Crystal & Space group & Theory & Result \\
\hline
Zr$_{2}$RuAg & P4/mmm & ML-DFT (r2SCAN) & visible light transmission (VLT) through a 10 nm film 29 % \\
Ge2N & P1 & ML-DFT (r2SCAN) & universal anisotropic index 1.2 \\
La$_{2}$ZrZn$_{3}$ & Cmmm & ML-DFT (r2SCAN) & cohesion energy 3.3 eV/atom \\
KMgI$_{2}$Cl & P2$_{1}$/m & ML-r2SCAN+rVV10 & valence-band density-of-states effective mass 3.2 m0 \\